Values estimated by a neural network for real and hypothetical materials (not first-principles results)

ML-DFT (r2SCAN) gives BaSrNpN3 (space group #2) a cohesion energy of 5.0 eV/atom.
ML-DFT (r2SCAN) predicts that SrCu3O4 (space group #65) has a cohesion energy of 4.5 eV/atom.
ML-r2SCAN+rVV10 gives Pr3Mg3Cu2Ag2 (space group #156) a cohesion energy of 3.5 eV/atom.
ML-DFT (r2SCAN) gives Hf6CoSn2 (space group #189) a cohesion energy of 5.9 eV/atom.
ML-DFT (r2SCAN) predicts that Sc3AgZn2 (space group P4/mmm) has a cohesion energy of 3.3 eV/atom.
ML-DFT (r2SCAN) gives Zn2CuAu3 (space group Cmmm) a cohesion energy of 3.0 eV/atom.
ML-DFT (r2SCAN) predicts that Ni5Ga6O14 (space group #36) has a cohesion energy of 4.9 eV/atom.
ML-DFT (r2SCAN) predicts that Nb3VP4 (space group #156) has a cohesion energy of 5.7 eV/atom.
ML-DFT (r2SCAN) gives BaBeSi (space group #129) a cohesion energy of 3.8 eV/atom.
ML-r2SCAN+rVV10 predicts that La2CrRhTe6 (space group #63) has a cohesion energy of 4.4 eV/atom.
ML-DFT (r2SCAN) gives Lu4C2N5 (space group C2/m) a cohesion energy of 6.4 eV/atom.
ML-DFT (r2SCAN) gives La2Al6Ge10N18O5 (space group P21/m) a cohesion energy of 5.3 eV/atom.